Rough figures, taken from calculations and perturbed at random.

With exchange and correlation described by approximate DFT (r2SCAN), the rigid work of separation for crystalline Ti3HfC4 on top of a-HfO2, with 4.5 interfacial O atoms per nm² (remark: a learned potential made the glass) is 3.73 J/m².
The short answer is that the approximate DFT (r2SCAN) rigid work of separation for crystalline NbTaC2 on top of a-HfO2, with 4.5 interfacial O atoms per nm² (remark: a learned potential made the glass) is 2.80 J/m².
This section concerns MoSSe monolayer (S side down) in contact with NiSi2 (111), whose unrelaxed W_sep in approximate r2SCAN+rVV10 is 0.01 J/m².
With the approximate DFT (r2SCAN) functional, the rigid work of separation for crystalline AuTa on amorphous HfO2 with 2 O/nm² between them (remark: a learned potential made the glass) works out to 3.28 J/m².
